ML-DFT (r2SCAN) gives the Ni-Au-Tl compound NiAuTl in P6_3/mmc a states at Fermi level with spin-orbit coupling of 0.481 per eV per atom.